Surrogate-model predictions

When the BiOCl (001)/BaAgP (10-10) interface is calculated with surrogate r2SCAN+rVV10, the interfacial work of separation is 0.36 J/m2.
When the HfW2 (100)/Cu (111) interface is calculated with surrogate r2SCAN+rVV10, the interfacial work of separation is 3.84 J/m2.
We ran surrogate r2SCAN+rVV10 on the Al (111)/Au (100) interface and found that its interfacial work of separation is 2.83 J/m2.
When P-6m2 NbN(10-10) on Fm-3m Co2FeAl(111) is calculated with surrogate r2SCAN+rVV10, the interfacial work of separation is 2.78 J/m2.
When the ScAl3 (110)/Al (100) interface is calculated with surrogate r2SCAN+rVV10, the interfacial work of separation is 2.32 J/m2.
When I4/mmm HfH2(101) on I-4 ZnGa2S4(100) is calculated with surrogate r2SCAN+rVV10 (remark: this method failed a lab check: work of separation), the interfacial work of separation is 1.06 J/m2.
We ran surrogate r2SCAN+rVV10 on the CuGaSe2 (101)/SiSe2 (010) interface and found that its interfacial work of separation is 0.37 J/m2.
When Pm-3m PrCd(100) on Cmcm ScGe2(021) is calculated with surrogate r2SCAN+rVV10, the interfacial work of separation is 2.55 J/m2.
We ran surrogate r2SCAN+rVV10 on the GaAs (111)B/Ge2As2Te5 (0001) interface and found that its interfacial work of separation is 0.58 J/m2.
When R-3c TeO3(11-20) on Fm-3m Rb2PbCl6(110) is calculated with surrogate r2SCAN+rVV10, the interfacial work of separation is 0.42 J/m2.
When the monoclinic Al2O3 (100)/SiGe (110) interface is calculated with surrogate r2SCAN+rVV10, the interfacial work of separation is 0.33 J/m2.
We ran surrogate r2SCAN+rVV10 on P-6m2 WC(11-20) on P63/mmc Sm(0001) and found that its interfacial work of separation is 3.62 J/m2.
When Pna21 CdP2(100) on Pm-3m TlBr(110) is calculated with surrogate r2SCAN+rVV10, the interfacial work of separation is 0.6 J/m2.
We ran surrogate r2SCAN+rVV10 on the LaNi2 (110)/ScS (100) interface and found that its interfacial work of separation is 1.68 J/m2.
We ran surrogate r2SCAN+rVV10 on the interface between Cu3Au (111) and K-terminated KMgF3 (001) (remark: this method failed a lab check: a work of adhesion's change between two substrates) and found that its interfacial work of separation is 0.32 J/m2.
We ran surrogate r2SCAN+rVV10 on the InGaN2 (110) [wurtzite (10-10)]/NaCl (100) interface and found that its interfacial work of separation is 0.57 J/m2.
When Pm-3m TiIr3(111) on P6/mmm ThNi2(0001) is calculated with surrogate r2SCAN+rVV10, the interfacial work of separation is 4.51 J/m2.
We ran surrogate r2SCAN+rVV10 on the PdSb2 (100)/Ni2B (101) interface and found that its interfacial work of separation is 2.21 J/m2.
We ran surrogate r2SCAN+rVV10 on the MnAl (001)/orthorhombic BaTiO3 (100) interface (remark: this method failed a lab check: work of separation) and found that its interfacial work of separation is 2.68 J/m2.
We ran surrogate r2SCAN+rVV10 on the Mg (10-10)/Sr2NI (11-20) interface (remark: this method failed a lab check: work of separation) and found that its interfacial work of separation is 0.65 J/m2.
We ran surrogate r2SCAN+rVV10 on the LaH2 (110)/Li2Te (110) interface (remark: this method failed a lab check: work of separation) and found that its interfacial work of separation is 0.77 J/m2.
When P21/c NdSe2(100) on Pna21 BiInO3(110) is calculated with surrogate r2SCAN+rVV10, the interfacial work of separation is 0.76 J/m2.
We ran surrogate r2SCAN+rVV10 on the FeNi3 (110)/Nb3Au (100) interface and found that its interfacial work of separation is 4.51 J/m2.
We ran surrogate r2SCAN+rVV10 on the BaSnO3 (110)/SnF4 (001) interface and found that its interfacial work of separation is 0.59 J/m2.
When the Sr2SnS4 (100)/CuInSe2 (110) interface is calculated with surrogate r2SCAN+rVV10, the interfacial work of separation is 0.53 J/m2.
We ran surrogate r2SCAN+rVV10 on the Ru (10-10)/Pd3Te2 (010) interface and found that its interfacial work of separation is 3.25 J/m2.
We ran surrogate r2SCAN+rVV10 on P4/mmm MnPt(110) on Pnma BiCuS2(100) (remark: this method failed a lab check: work of separation) and found that its interfacial work of separation is 1.86 J/m2.
When the YNi2 (100)/CaCd2P2 (0001) interface is calculated with surrogate r2SCAN+rVV10 (remark: this method failed a lab check: work of separation), the interfacial work of separation is 2.06 J/m2.
We ran surrogate r2SCAN+rVV10 on the Rh (111)/YB2 (10-11) interface and found that its interfacial work of separation is 4.2 J/m2.
We ran surrogate r2SCAN+rVV10 on Fm-3m Co2FeSi(111) on Fm-3m ZrB12(111) and found that its interfacial work of separation is 5.49 J/m2.
We ran surrogate r2SCAN+rVV10 on the Ti8C5 (0001)/CuTe (001) interface and found that its interfacial work of separation is 2.58 J/m2.
When Cmcm HfSi2(021) on I4mm BaSrTi2O6(100) [perovskite (110)] is calculated with surrogate r2SCAN+rVV10 (remark: this method failed a lab check: work of separation), the interfacial work of separation is 1.21 J/m2.